Approximate values from a learned model.

| Crystal | Theory | Equilibrium interfacial distance d0 [angstrom] |
|---|---|---|
| Cu₃Au(111)/baddeleyite-structured ZrO₂(111) | ML-r2SCAN+rVV10 | 1.88 |